Machine-learned estimates follow: all values approximate what the named method would give, and none is a calculation or measurement. Some random noise has been added.

Question: For Ta-ended TaN(0001) (ε-TaN structure) coated with Ni(111), with 2.9e14 sulfur atoms per square centimetre at the boundary (remark: this method has passed no lab check, and failed one on pairs that react), what is the relaxed work of separation (cost per unit area of detaching the film, with the impurity on the more favourable face) in ML-estimated r2SCAN+rVV10? Answer: 3.9 J/m².
ML-estimated r2SCAN meta-GGA separation energy per unit area (after relaxation, impurity kept on the side that minimizes the energy) for an interface holding manganese at a coverage of 0.43 ML between Tl(0001) and V-ended VB₂(0001) (aluminium diboride structure) (remark: not checked against measurements): 2.2 J/m².
For reference, the ML-estimated r2SCAN meta-GGA segregation energy (negative when the best interface site is more stable than a site inside the semiconductor) for the CoSi/Si(110) interface with an interstitial boron atom (remark: an idealized interface) is about -3.4 eV.
For a system consisting of a film of Ru(0001) on B-ended HfB₂(0001) (aluminium diboride structure) with a sheet density of 3.4e14 fluorine atoms per cm² at the interface (remark: not checked against measurements), the ML-estimated r2SCAN meta-GGA relaxed work of adhesion is 2.51 J/m².
